Output of a DFT surrogate for materials that may not exist (not simulated directly).

With ML-r²SCAN+rVV10 with HSE06 band edges, we obtain for TiAl₃(112)/CeO₂(110) (remark: this method failed a lab check) an E_c − E_F at the interface of 0.74 eV. Calculations on Fm-3m Rh(111) on Fm-3m RbI(100), fit 2 with ML-r²SCAN+rVV10 with HSE06 band edges (remark: this method failed a lab check) yield an E_c − E_F at the interface of 1.70 eV. Calculations on PdAs₂(110)/CaF₂(111) with ML-r²SCAN+rVV10 with HSE06 band edges (remark: this method failed a lab check) yield an E_c − E_F at the interface of 4.08 eV. Calculations on Bi(0001)/Bi₂Te₂S(0001) with ML-r²SCAN+rVV10 with HSE06 band edges (remark: this method failed a lab check) yield an E_c − E_F at the interface of -0.77 eV. Calculations on P63/mmc Co(10-10) on Pbca ZnAs(001) with ML-r²SCAN+rVV10 with HSE06 band edges (remark: this method failed a lab check) yield an E_c − E_F at the interface of 0.78 eV. Calculations on Mo₃Ge(110)/GaP(110) with ML-r²SCAN+rVV10 with HSE06 band edges (remark: this method failed a lab check) yield an E_c − E_F at the interface of 1.28 eV. With ML-r²SCAN+rVV10 with HSE06 band edges, we obtain for Mo₂C(111)/ScPdSb(110) (remark: this method failed a lab check) an E_c − E_F at the interface of 0.46 eV. With ML-r²SCAN+rVV10 with HSE06 band edges, we obtain for TaN(11-20) (P-62m)/KN₃(001) (remark: this method failed a lab check) an E_c − E_F at the interface of 3.97 eV. With ML-r²SCAN+rVV10 with HSE06 band edges, we obtain for Ni₃Sn₄(100)/Mg₂Ge(111) (remark: this method failed a lab check) an E_c − E_F at the interface of 0.17 eV. With ML-r²SCAN+rVV10 with HSE06 band edges, we obtain for I4/mmm ZrAl3(001) on P-43m Cu3NbS4(100) (remark: this method failed a lab check) an E_c − E_F at the interface of 0.77 eV. With ML-r²SCAN+rVV10 with HSE06 band edges, we obtain for P-62m TaN(10-11) on Fm-3m CaO(100) (remark: this method failed a lab check) an E_c − E_F at the interface of 1.84 eV. Calculations on Pb(110)/BeTe(110) with ML-r²SCAN+rVV10 with HSE06 band edges (remark: this method failed a lab check) yield an E_c − E_F at the interface of 1.51 eV.